Machine-learning estimates, not calculations

[ML-estimated HSE06] baddeleyite-type HfO2, substitutional N on the O sublattice beside a K_Hf substitution: pair binding energy at total charge +4 = 3.17 eV